silicon lithium boron oxide glass (Si$_{0.51}$Li$_{0.28}$B$_{0.21}$O$_{1.475}$) | ML-r2SCAN with HSE06's shift (remark: a learned potential made the glass; this method failed a lab check) | predicted Tauc band gap 7.16 eV
hexagonal barium nickel trioxide (BaNiO3) (#194) | ML-r2SCAN+U | m$_h$ 2.93 m_0
CdPoPd$_3$Au$_6$S$_6$ (Cmmm, No. 65) | ML-r2SCAN+rVV10 | predicted energy band gap 0.00 eV
NaGeS$_5$As (C2/c, No. 15) | ML-r²SCAN | m$_e$* 0.74 m_0
Bi$_4$La$_3$ (C2/m, No. 12), (0 0 1) facet | ML-r2SCAN+rVV10 | workfunction 3.89 eV
SiCoSn4 (I422) | ML-r²SCAN | modulus of elasticity in shear 38.4 GPa
Se-Al-Si glass (20 at.% Al and 3 at.% Si, balance Se) | ML-r2SCAN+rVV10 (remark: a learned potential made the glass) | mass density ρ$_m$ 3.95 g/cm3
Al-As-S glass (21 at.% As and 14 at.% S, balance Al) | ML-r2SCAN+rVV10 (remark: a learned potential made the glass) | E-modulus 72 GPa